Estimated by a model fitted to DFT

ML-predicted r2SCAN+rVV10 predicts that a film of Ca3PN (100) [Pm-3m] on indium arsenide (110) [F-43m] has an ideal work of separation (W_sep) of 1.09 J/m^2.
ML-predicted r2SCAN+rVV10 gives a film of Gd3NbO7 (100) [Cmcm] on zinc telluride (110) [F-43m] an ideal work of separation (W_sep) of 0.97 J/m^2.
ML-predicted r2SCAN+rVV10 predicts that a film of LaCuO3 (01-12) [R-3c] on Ru5Si3 (110) [Pbam] has an ideal work of separation (W_sep) of 4.07 J/m^2.
ML-predicted r2SCAN+rVV10 predicts that P63mc ZnO(10-10) on P21/m TiS3(10-1) has an ideal work of separation (W_sep) of 0.67 J/m^2.
ML-predicted r2SCAN+rVV10 gives a film of beryllium silicon nitride (010) [Pna21] on scandium tantalate (010) [P2/c] an ideal work of separation (W_sep) of 2.58 J/m^2.
ML-predicted r2SCAN+rVV10 predicts that a film of cadmium selenide (11-20) [P63mc] on copper antimony disulfide (001) [Pnma] has an ideal work of separation (W_sep) of 0.27 J/m^2.
ML-predicted r2SCAN+rVV10 predicts that Pm-3m TbZn(110) on Pnma Sr3GeO(100) (remark: this method failed a lab check: work of separation) has an ideal work of separation (W_sep) of 1.15 J/m^2.
ML-predicted r2SCAN+rVV10 predicts that a film of niobium monoxide (110) [Pm-3m] on AgLaOS (102) [P4/nmm] (remark: this method failed a lab check: work of separation) has an ideal work of separation (W_sep) of 1.77 J/m^2.
ML-predicted r2SCAN+rVV10 predicts that a film of AuZn (110) [Pm-3m] on lanthanum monoselenide (100) [Fm-3m] has an ideal work of separation (W_sep) of 1.59 J/m^2.
ML-predicted r2SCAN+rVV10 predicts that a film of zirconium disilicide (001) [Cmcm] on erbium arsenide (100) [Fm-3m] has an ideal work of separation (W_sep) of 1.38 J/m^2.
ML-predicted r2SCAN+rVV10 predicts that a film of tantalum nitride (10-11) [P-62m] on zirconium pentatelluride (010) [Cmcm] has an ideal work of separation (W_sep) of 0.88 J/m^2.
ML-predicted r2SCAN+rVV10 predicts that Pm-3m ZrRh3(100) on Amm2 KNbO3(010) (remark: this method failed a lab check: work of separation) has an ideal work of separation (W_sep) of 1.61 J/m^2.
ML-predicted r2SCAN+rVV10 gives P63/mmc Zr(0001) on P4/mmm MnPt(101) an ideal work of separation (W_sep) of 4.07 J/m^2.
ML-predicted r2SCAN+rVV10 predicts that a film of Ag3Sn (100) [Pmmn] on ThRh3 (111) [Pm-3m] has an ideal work of separation (W_sep) of 2.88 J/m^2.
ML-predicted r2SCAN+rVV10 predicts that a film of lanthanum aluminate (0001) [R-3c] on yttrium orthoaluminate (110) [Pnma] has an ideal work of separation (W_sep) of 4.3 J/m^2.
ML-predicted r2SCAN+rVV10 gives a film of nickel monoaluminide (111) [Pm-3m] on dysprosium (0001) [P63/mmc] an ideal work of separation (W_sep) of 3.42 J/m^2.